Estimated by a model fitted to DFT

ZnS (F-43m), Si migration by the interstitial mechanism, zinc-blende, charge 0 by surrogate r²SCAN → migration barrier 0.84 eV
lanthanum aluminum oxide LaAlO₃ (R3̄c, no. 167), Crᵢ migration, rhombohedral, +2 charge state by ML-estimated r²SCAN → migration barrier 1.72 eV
SiC (F4̄3m, no. 216), diffusion of Si-site Ta via Si vacancies, 3C, +4 charge state by ML-r²SCAN → migration barrier 5.09 eV
zinc selenide ZnSe, diffusion of Zn-site La via Zn vacancies, -1 charge state by ML-predicted r²SCAN → migration barrier 1.8 eV
aluminum arsenide AlAs, Beᵢ migration, +2 charge state by ML-predicted HSE → migration barrier 0.54 eV
zirconium oxide ZrO₂ (P4₂/nmc, no. 137), Siᵢ migration, tetragonal, -2 charge state by surrogate r²SCAN → migration barrier 1.24 eV
aluminum oxide Al₂O₃ (C2/m, no. 12), Feᵢ migration, θ-phase, neutral by ML-estimated HSE → migration barrier 0.27 eV
lithium tantalum oxide LiTaO₃ (R3c, no. 161), Coᵢ migration, rhombohedral, +3 charge state by estimated r²SCAN → migration barrier 2.25 eV